Properties predicted by machine learning for real and hypothetical materials (not first-principles results)

ML-PBEsol run on PbSc3Be6 in Pnn2, (010) surface finished: surface energy = 1.37 J/m²
ML-r²SCAN run on gallium metaphosphate (GaP3O9) in P2_1/c, monoclinic, (011) slab finished: surface energy = 0.92 J/m²
ML-r²SCAN run on intermetallic RePt8 in I4/mmm, tetragonal, (112) slab finished: surface energy = 1.94 J/m²
ML-r²SCAN run on intermetallic YCoPd2Ga4 in R-3m, rhombohedral, (11-20) slab finished: surface energy = 1.21 J/m²